Machine-learning estimates, not calculations

formula	symmetry	case	method	remark	transition level below conduction band (+2/+1) [eV]
HfZrO4	Pc	Re-on-Zr substitution immediately neighbouring interstitial Be, an ordered alloy	ML-HSE06	shallow levels aren't counted	1.77